Learned estimates of DFT results:

ML-r²SCAN+rVV10 with HSE06 band edges run on Bi(0001)/wolframite-type InTaO₄(1̄11) interface finished: n-type Schottky barrier height = 2.0 eV
ML-r²SCAN+rVV10 with HSE06 band edges run on CuAu(101)/fluorite-type CeO₂(110) interface finished: n-type Schottky barrier height = 1.1 eV